Calculated results with some random noise added

Crystal & Symmetry & System & Method & Remark & Result \\
\hline
4H-SiC & P6$_{3}$mc, hexagonal & P$_{C}$–F$_{i}$ & approximate HSE06 & P_C–F_i(+2) is lower with its parts further apart & E$_{b}$ for (P$_{C}$-F$_{i}$)$^{2+}$ formed from P$_{C}^{+}$ + F$_{i}^{+}$ (positive = bound) -0.59 eV \\
SiGe & F-43m, cubic & Zn diffusing interstitially, ordered zinc-blende, +2 charge state & approximate HSE06 & - & barrier to long-range migration in three dimensions 0.03 eV \\
Ga$_{2}$O$_{3}$ & C2/m, monoclinic & Ni diffusing interstitially, β-phase, +2 charge state, unpaired electrons: 2 & approximate HSE06 & - & E$_{m}$ along [0 1 0] 0.43 eV \\
zinc-blende GaAs & F-43m & S on As's site next to Sn on Ga's site & approximate HSE06 & - & trap level E$_{t}$ − E$_{v}$ (0/2+) 0.76 eV \\
ZnTe & - & Sb diffusing interstitially, -1 charge state & approximate r2SCAN & The final single points moved r2SCAN's barrier by +0.14 eV, so it depends on the k-points, or on which electronic state a run finds & barrier to long-range migration in three dimensions 0.53 eV \\
α-quartz SiO$_{2}$ & P3$_{2}$21, trigonal & Al$_{Si}$–Na$_{i}$ & approximate HSE06 & - & E$_{b}$ for (Al$_{Si}$-Na$_{i}$)$^{+}$ formed from Al$_{Si}^{0}$ + Na$_{i}^{+}$ (positive = bound) 0.09 eV \\
Si & - & B$_{Si}$–Mn$_{i}$ & approximate HSE06 & at or just beyond a band edge in HSE06 & trap level E$_{t}$ − E$_{v}$ (-/0) 1.69 eV \\
wurtzite BeO & - & B$_{Be}$–F$_{O}$ & approximate HSE06 & B_Be–F_O can rearrange into a lower defect & E$_{b}$ for E$_{F}$ = E$_{v}$ + E$_{g}$/2 (positive = bound) -0.95 eV \\
BN & F-43m & S on N's site next to interstitial H & approximate HSE06 & S_N–H_i(+2) is lower with its parts further apart & E$_{b}$ for (S$_{N}$-H$_{i}$)$^{2+}$ formed from S$_{N}^{+}$ + H$_{i}^{+}$ (positive = bound) -0.88 eV \\
AlN & - & Be$_{Al}$–Sc$_{Al}$ & approximate HSE06 & - & E$_{b}$ for (Be$_{Al}$-Sc$_{Al}$)$^{0}$ formed from Be$_{Al}^{0}$ + Sc$_{Al}^{0}$ (positive = bound) -0.04 eV \\
GaSb & - & diffusion of Ga-site Al via Ga vacancies, -3 charge state & approximate HSE06 & - & barrier to long-range migration in three dimensions 2 eV \\
cubic BAs & F-43m & Si on As's site next to a vacancy of As & approximate HSE06 & Si_As–v_As(0) can rearrange into a lower defect; v_As(+1) can rearrange into a lower defect & E$_{b}$ for p-type limit, E$_{F}$ = E$_{v}$ (positive = bound) 0.91 eV \\